Task: estimate the ML-r²SCANh result for Br₅ClZn₂ [P2₁/m].
Answer: clamped-ion dielectric permittivity ε(∞) 3.3